Neural-network predictions

ML-r²SCAN+rVV10 with HSE06 band edges run on orthorhombic palladium diselenide (001) covered by cubic dysprosium dihydride (111) (remark: this method failed a lab check; 4f levels left out) finished: n-type SBH = 0.4 eV
ML-DFT (r2SCAN) run on fcc metallic silver, dilute-limit Si incorporation finished: solution enthalpy referenced to the pure solute element = 0.9 eV
ML-DFT (r2SCAN) run on CdO (P63/mmc), (11-24) surface finished: ionization potential (IP) = 5.3 eV
ML-r²SCAN+rVV10 run on a-Nb23.8Ti3.3Bi2.7O70.2 (remark: a learned potential made the glass) finished: ΔE_form = -2.8 eV/atom
ML-DFT (r2SCAN) run on orthorhombic Pt5CdSn (Cmcm) finished: G-modulus = 55 GPa
ML-r²SCAN with HSE06 band edges run on Ag4HgGe2S7 (Cc), Te on S's site (remark: further charges may be stable) finished: trap level Et − Ev (0/-1) = 1.7 eV
ML-DFT (r2SCAN) run on tetragonal BaSnN2 (I-42d) finished: predicted energy gap = 1.8 eV
ML-DFT (r2SCAN) run on a-SiO2/a-HfO2 heterostructure with a ternary oxide interlayer of 50 cation% Mg and 50 cation% Ti (remark: a learned potential made the glass; this method failed a lab check; the HfO2 is largely crystalline) finished: threshold voltage shift = -0.18 V
ML-DFT (r2SCAN) run on Pt2Ga3–Cd2SeTe(001) interface finished: interface energy = 0.7 J/m2
ML-DFT (r2SCAN) run on monoclinic Pb7C2 (P21/m) finished: G-modulus = 11 GPa
ML-hybrid DFT (HSE06) run on Y2Fe4Mo3O17 (Pnma) finished: high-frequency dielectric constant = 4.6
ML-r²SCAN+rVV10 run on hexagonal carbon(0001)/cubic TmTl(110) junction, lattice match 4 (remark: this method failed a lab check) finished: interface separation energy = 0.6 J/m2